Estimates, from a fitted model

For each compound: ML-estimated lattice part of the thermal conductivity [W/(m K)]; ML-estimated highest phonon frequency [cm⁻¹]; ML-estimated Debye temperature [K]; ML-estimated thermal conductivity [W/(m K)]; ML-estimated bulk modulus B [GPa]
BiFeSO: 3.05 511 230 2.09 70
AgZn6Ba3K2Sb7: 0.83 199 197 0.83 36
YRu [Pm-3m]: 15.9 196 286 72 120
ReTeSe: 10.1 285 244 6.6 76
Nb0.86Co0.96SbRh0.04: 4.11 279 363 6.6 150
BNi2Fe: 7.6 570 462 24.1 220
SrSbPd: 2.32 181 221 19.7 60
Pb0.99Nb0.01Se: 1.73 40.9 163 1.71 52
Cu9Pd3Ce2As7: 1.51 241 244 9.2 100
RuGe0.1Sb2Te0.9: 1.33 235 237 2.08 78
Mn0.12Ce0.91Fe3.88Sb11.97: 1.48 260 295 1.84 90
InCa3Rb3Sb3As: 0.70 222 184 0.88 25
Na0.06Li0.94FeAs: 4.34 343 310 5.3 60
Pr0.564Yb0.376Fe4Sb12.07: 1.12 257 293 1.47 90
Fe2SrSb2: 2.66 228 213 2.16 53
ordered Ca0.5Sr0.5Sb: 1.37 198 221 1.42 39
Ni2V4AlScHf2: 9.7 357 322 6.9 140
In2Sr3As4: 1.30 220 237 1.50 46
Nb0.8CoSb0.7Yb0.3: 5.2 289 318 6.7 150
Cr2Ca3S6: 2.63 375 352 1.56 68
YMgIr: 3.93 269 236 15.6 100